ML-r2SCAN gives Sr$_{2}$Mn$_{4}$Si$_{3}$Bi (space group P-4m2) a speed of sound (transverse waves) of 2.78 km s⁻¹.
ML-r2SCAN predicts that CaTb3 (space group R-3m) has a speed of sound (transverse waves) of 1.72 km s⁻¹.